RbO (001) on CaTiO3 (010) / ML-r2SCAN+rVV10 with HSE06 band edges / hole barrier from the film into the substrate: 2.9 eV
ZnGeO3 (0001) on trigonal SiO2 (10-10), lattice match 4 / ML-r2SCAN+rVV10 with HSE06 band edges / hole barrier from the film into the substrate: 0.3 eV
R-3c LaAlO3(11-20) on Fm-3m PbS(100) / ML-r2SCAN+rVV10 with HSE06 band edges / hole barrier from the film into the substrate: -2.8 eV
I4/mmm SnF4(001) on Pnma Cs2S(001) / ML-r2SCAN+rVV10 with HSE06 band edges / hole barrier from the film into the substrate: -5.1 eV
RbCl (100) on Y2O3 (110) / ML-r2SCAN+rVV10 with HSE06 band edges / hole barrier from the film into the substrate: -1.3 eV
InSe (0001) (P-6m2) on HgCdO2 (100) / ML-r2SCAN+rVV10 with HSE06 band edges / hole barrier from the film into the substrate: 0.6 eV
AgBr (100) on InGaO3 (10-12), lattice match 3 / ML-r2SCAN+rVV10 with HSE06 band edges / hole barrier from the film into the substrate: 2.3 eV
ZnSnAs2 (110) on CaF2 (111) / ML-r2SCAN+rVV10 with HSE06 band edges / hole barrier from the film into the substrate: 5.4 eV
Ag2MoO4 (110) on MgF2 (110) / ML-r2SCAN+rVV10 with HSE06 band edges / hole barrier from the film into the substrate: 4.0 eV
R-3m Bi2Te3(0001) on Fdd2 Ag2O3(010) / ML-r2SCAN+rVV10 with HSE06 band edges / hole barrier from the film into the substrate: 1.1 eV
Pnma BaBr2(100) on P-3m1 BaMg2P2(0001) / ML-r2SCAN+rVV10 with HSE06 band edges / hole barrier from the film into the substrate: -3.1 eV
ZnSiAs2 (100) on Ca2ZnN2 (001) / ML-r2SCAN+rVV10 with HSE06 band edges / hole barrier from the film into the substrate: -0.2 eV
CuInS2 (110) on MgSe (100) / ML-r2SCAN+rVV10 with HSE06 band edges / hole barrier from the film into the substrate: 0.6 eV
Na2S (110) on SiS2 (110), lattice match 2 / ML-r2SCAN+rVV10 with HSE06 band edges / hole barrier from the film into the substrate: 1.6 eV
BeO2H2 (011) on YScO3 (001) / ML-r2SCAN+rVV10 with HSE06 band edges / hole barrier from the film into the substrate: -1.5 eV
Dy2O2Te (101) on Ge (100) / ML-r2SCAN+rVV10 with HSE06 band edges (remark: 4f levels left out) / hole barrier from the film into the substrate: -0.9 eV
NaTmS2 (0001) on SnSe2 (0001) / ML-r2SCAN+rVV10 with HSE06 band edges (remark: 4f levels left out) / hole barrier from the film into the substrate: 0.8 eV
Si (100) on MgB7 (010) / ML-r2SCAN+rVV10 with HSE06 band edges / hole barrier from the film into the substrate: 0.5 eV
Bi2Al4O9 (100) on Ca2Ge (011) / ML-r2SCAN+rVV10 with HSE06 band edges / hole barrier from the film into the substrate: -3.4 eV
InSb (110) on Te (10-10) / ML-r2SCAN+rVV10 with HSE06 band edges / hole barrier from the film into the substrate: 0.0 eV
rhombohedral Ga2O3 (0001) on SrSi6N8 (100) / ML-r2SCAN+rVV10 with HSE06 band edges / hole barrier from the film into the substrate: -1.8 eV
NaCl (110) on BaO2 (001) / ML-r2SCAN+rVV10 with HSE06 band edges / hole barrier from the film into the substrate: -1.7 eV
F-43m BeTe(110) on Fm-3m CaO(100) / ML-r2SCAN+rVV10 with HSE06 band edges / hole barrier from the film into the substrate: -0.1 eV
ScN (100) on ZrS2 (0001) / ML-r2SCAN+rVV10 with HSE06 band edges / hole barrier from the film into the substrate: 1.2 eV
R3m MoS2(0001) on R-3m BaGeF6(11-20) / ML-r2SCAN+rVV10 with HSE06 band edges / hole barrier from the film into the substrate: 5.0 eV
CaF2 (110) on RbLaO2 (0001) / ML-r2SCAN+rVV10 with HSE06 band edges / hole barrier from the film into the substrate: -5.9 eV
CaZrO3 (001) on CuAlTe2 (110) / ML-r2SCAN+rVV10 with HSE06 band edges / hole barrier from the film into the substrate: -3.3 eV
HfO2 (010) (Pbca) on Ca4P2O (001) / ML-r2SCAN+rVV10 with HSE06 band edges / hole barrier from the film into the substrate: -3.4 eV
CaO2 (001) on Bi2OS2 (001), lattice match 2 / ML-r2SCAN+rVV10 with HSE06 band edges / hole barrier from the film into the substrate: -1.0 eV
P-4m2 AlInAs2(100) [zincblende (110)] on I-42d CuGaS2(110) / ML-r2SCAN+rVV10 with HSE06 band edges / hole barrier from the film into the substrate: 0.4 eV
PbSe (100) on AgAlTe2 (110) / ML-r2SCAN+rVV10 with HSE06 band edges / hole barrier from the film into the substrate: 0.2 eV
GaAs (110) on BaTiF6 (01-12) / ML-r2SCAN+rVV10 with HSE06 band edges / hole barrier from the film into the substrate: 5.8 eV